Machine-learning estimates, not calculations

Compound  Space group  System  Method  Remark  Result
HfO2  Pca21  interstitial Li next to interstitial Na  surrogate hybrid DFT (HSE06)  -  binding energy (positive if they attract) (Li_i(-1) + Na_i(-1) → Li_i–Na_i(-2)) 0.45 eV
wurtzite AlN  -  carbon-for-aluminum substitution paired with a germanium-for-aluminum substitution (C_Al–Ge_Al)  ML-estimated hybrid DFT (HSE06)  -  binding energy (positive if they attract) (C_Al(+1) + Ge_Al(+1) → C_Al–Ge_Al(+2)) -0.2 eV
h-BN  P63/mmc  N on B's site next to Sr on B's site  estimated hybrid DFT (HSE06)  -  binding energy (positive if they attract) (Fermi level at the conduction band's bottom) 1.66 eV
Cu2O  Pn-3m  Sc on Cu's site next to interstitial N  ML-predicted hybrid DFT (HSE06)  -  binding energy (positive if they attract) (Fermi level at the valence band's top) 0.29 eV
Y3Al5O12  Ia-3d  As migration by the interstitial mechanism, garnet, charge -1  ML-DFT (r2SCAN)  -  migration barrier 0.74 eV
wurtzite ZnO  #186  aluminum-for-zinc substitution paired with a silicon-for-oxygen substitution (Al_Zn–Si_O)  ML-estimated hybrid DFT (HSE06)  -  binding energy (positive if they attract) (Al_Zn(+1) + Si_O(+4) → Al_Zn–Si_O(+5)) -1.6 eV
sinoite (Si₂N₂O)  -  fluorine-for-oxygen substitution paired with a rhenium-for-silicon substitution (F_O–Re_Si)  ML-estimated hybrid DFT (HSE06)  -  binding energy (positive if they attract) (F_O(+1) + Re_Si(0) → F_O–Re_Si(+1)) 0.84 eV
3C-SiC  -  sulfur-for-carbon substitution paired with a sulfur-for-carbon substitution (S_C–S_C)  ML-estimated hybrid DFT (HSE06)  -  binding energy (positive if they attract) (between neutral defects) -0.88 eV
TiN  #225  diffusion of nitrogen-site molybdenum via nitrogen vacancies, rock-salt  ML-DFT (r2SCAN)  -  migration barrier 3.85 eV
wurtzite GaN  #186  antisite nitrogen on the gallium sublattice paired with a potassium interstitial (N_Ga–Kᵢ)  ML-predicted hybrid DFT (HSE06)  shallow levels aren't counted  transition level above valence band (+1/0) 1.92 eV
InGaZnO₄  #10  fluorine-for-oxygen substitution paired with a tungsten-for-indium substitution (F_O–W_In), chemically ordered alloy  ML-hybrid DFT (HSE06)  shallow levels aren't counted  transition level above valence band (+3/+2) 2.33 eV
Rh  #225  diffusion of rhodium-site calcium via rhodium vacancies, fcc  estimated DFT (r2SCAN)  -  migration barrier 2.02 eV
2H-WSe₂  -  carbon-for-selenium substitution paired with a carbon-for-tungsten substitution (C_Se–C_W)  ML-hybrid DFT (HSE06)  -  binding energy (positive if they attract) (C_Se(-1) + C_W(0) → C_Se–C_W(-1)) 0.43 eV
wurtzite BeO  #186  gallium-for-beryllium substitution paired with a carbon interstitial (Ga_Be–Cᵢ)  ML-predicted hybrid DFT (HSE06)  -  binding energy (positive if they attract) (Ga_Be(+1) + C_i(+2) → Ga_Be–C_i(+3)) -1.38 eV
beta-Ga₂O₃  -  lithium-for-gallium substitution paired with a sodium-for-gallium substitution (Li_Ga–Na_Ga)  ML-predicted hybrid DFT (HSE06)  -  binding energy (positive if they attract) (Li_Ga(0) + Na_Ga(0) → Li_Ga–Na_Ga(0)) 2.17 eV
2H-MoS₂  #194  iron-for-molybdenum substitution paired with a gallium-for-molybdenum substitution (Fe_Mo–Ga_Mo)  estimated hybrid DFT (HSE06)  -  binding energy (positive if they attract) (Fe_Mo(0) + Ga_Mo(-3) → Fe_Mo–Ga_Mo(-3)) -0.19 eV
α-quartz SiO₂  -  calcium-for-silicon substitution paired with a chromium interstitial (Ca_Si–Crᵢ)  surrogate hybrid DFT (HSE06)  shallow levels aren't counted  transition level above valence band (+2/+1) 0.65 eV
α-Ge  -  substitutional oxygen dopant paired with a substitutional silicon dopant (O_Ge–Si_Ge)  ML-estimated hybrid DFT (HSE06)  shallow levels aren't counted  transition level above valence band (+1/0) 0.22 eV
monoclinic ZrO₂  #14  oxygen–zirconium divacancy (V_O–V_Zr)  estimated hybrid DFT (HSE06)  -  binding energy (positive if they attract) (v_O(+2) + v_Zr(-1) → v_O–v_Zr(+1)) 1.83 eV
bixbyite In₂O₃  #206  calcium-for-indium substitution paired with a lithium interstitial (Ca_In–Liᵢ)  ML-hybrid DFT (HSE06)  -  binding energy (positive if they attract) (Ca_In(-1) + Li_i(+1) → Ca_In–Li_i(0)) 0.56 eV
GaAs  #216  Mgᵢ diffusion, zinc-blende, neutral  ML-hybrid DFT (HSE06)  -  migration barrier 1.17 eV
zinc-blende AlAs  F-43m  Ge on Al's site next to Ge on Al's site  ML-predicted hybrid DFT (HSE06)  shallow levels aren't counted  transition level above valence band (+2/+1) 2.03 eV
rock-salt MgO  -  beryllium-for-magnesium substitution paired with a calcium-for-magnesium substitution (Be_Mg–Ca_Mg)  ML-hybrid DFT (HSE06)  -  binding energy (positive if they attract) (Be_Mg(-1) + Ca_Mg(0) → Be_Mg–Ca_Mg(-1)) 0.25 eV
β-Si₃N₄  #176  magnesium-for-silicon substitution paired with a zinc-for-silicon substitution (Mg_Si–Zn_Si)  ML-hybrid DFT (HSE06)  shallow levels aren't counted  transition level above valence band (-2/-3) 2.12 eV
rutile TiO₂  #136  silicon-for-titanium substitution paired with a beryllium interstitial (Si_Ti–Beᵢ)  surrogate hybrid DFT (HSE06)  -  binding energy (positive if they attract) (Si_Ti(0) + Be_i(+1) → Si_Ti–Be_i(+1)) 0.25 eV
corundum (Al₂O₃)  -  tellurium-for-oxygen substitution paired with a chromium interstitial (Te_O–Crᵢ)  surrogate hybrid DFT (HSE06)  -  binding energy (positive if they attract) (between neutral defects) 0.66 eV
La2O3  P-3m1  Co migration by the interstitial mechanism, hexagonal, charge +3  estimated DFT (r2SCAN)  -  migration barrier 1.44 eV
CdTe  #216  diffusion of cadmium-site boron via cadmium vacancies, zinc-blende, -3 charge state  ML-predicted DFT (r2SCAN)  -  migration barrier 1.7 eV
hafnon (HfSiO₄)  -  aluminum-for-hafnium substitution paired with a rhenium-for-hafnium substitution (Al_Hf–Re_Hf)  estimated hybrid DFT (HSE06)  -  binding energy (positive if they attract) (Fermi level at the conduction band's bottom) -1.03 eV
HfZrO4  Pc  Ca on Hf's site next to Na on Hf's site, an ordered alloy  ML-estimated hybrid DFT (HSE06)  -  binding energy (positive if they attract) (Ca_Hf(0) + Na_Hf(+1) → Ca_Hf–Na_Hf(+1)) 1.04 eV
diamond cubic Si  -  substitutional silver dopant paired with a substitutional gold dopant (Ag_Si–Au_Si)  estimated hybrid DFT (HSE06)  shallow levels aren't counted  transition level above valence band (-1/-2) 1.05 eV
cubic InP  #216  lithium-for-indium substitution paired with a hydrogen interstitial (Li_In–Hᵢ)  estimated hybrid DFT (HSE06)  shallow levels aren't counted  transition level below conduction band (0/-1) 1.26 eV